Machine-learning estimates, not calculations

Within ML-r2SCAN+rVV10, CuMnAs(001)/Mo3Te4(11-20) is found to have a work of interfacial separation of 1.53 J m⁻².

Within ML-r2SCAN+rVV10, Ti2O(0001)/Rb2S(111) (remark: this method failed a lab check: work of separation) is found to have a work of interfacial separation of 0.39 J m⁻².

Within ML-r2SCAN+rVV10, R-3m KSmS2(10-14) on Immm Sr2PdO3(001) is found to have a work of interfacial separation of 0.78 J m⁻².

Within ML-r2SCAN+rVV10, Ag(001) on SrMoO4(112) (scheelite structure) (remark: this method failed a lab check: a work of adhesion's change between two substrates) is found to have a work of separation (WoS) of 0.62 J m⁻².

WSi2(110)/ZrRu(100) was studied in ML-r2SCAN+rVV10, where its work of interfacial separation equals 4.81 J m⁻².

Within ML-r2SCAN+rVV10, HfN(100)/BaAgP(10-10) (remark: this method failed a lab check: work of separation) is found to have a work of interfacial separation of 1 J m⁻².

Sr(111) on AlF3(11−20) (rhombohedral trifluoride structure) was studied in ML-r2SCAN+rVV10 (remark: this method failed a lab check: a work of adhesion's change between two substrates), where its work of separation (WoS) equals 0.64 J m⁻².

GdSb(100)/ScNiBi(100) was studied in ML-r2SCAN+rVV10 (remark: this method failed a lab check: work of separation), where its work of interfacial separation equals 1.89 J m⁻².